Estimates from a network trained on simulations for materials that may not exist (not simulated directly).

When La$_4$Ag$_2$InGa [R$\bar{3}$m, No. 166] is calculated with ML-r²SCAN, the formation energy is -0.44 eV per atom.